Estimates, from a fitted model

Input parameters for FeGaY: ML-estimated C_44 = 58 GPa
Just to confirm, the room-temperature ML-estimated elastic constant C44 of Be0.09Mg0.91O is 120 GPa.